Estimated by a model fitted to DFT

{"compound": "Cs₂GeF₆(111) covered by Ta(111)", "method": "ML-predicted r²SCAN+rVV10", "remark": "this method failed a lab check: work of separation", "work of separation [J/m²]": 0.84}
{"compound": "Pnma TcP3(100) on P63/mmc GaS(0001)", "method": "ML-predicted r²SCAN+rVV10", "work of separation [J/m²]": 0.25}
{"compound": "Nb(100) covered by ThP(100)", "method": "ML-predicted r²SCAN+rVV10", "work of separation [J/m²]": 2.6}
{"compound": "BaWO₄(101) (scheelite type)/Pb(001) interface", "method": "ML-predicted r²SCAN+rVV10", "remark": "this method failed a lab check: a work of adhesion's change between two substrates", "work of separation [J/m²]": 0.33}